Estimated by a model fitted to DFT

Crystal, Space group, Case, Method, Result
InP, F-43m, "-4 state of vacancy-assisted Ba on In sites (with V_In), zinc-blende", surrogate HSE06, kinetic barrier to long-range diffusion 2.2 eV
monoclinic HfO2, P21/c, F replacing an O atom next to Li at a Hf site, estimated HSE06, binding energy in the neutral charge state 5.34 eV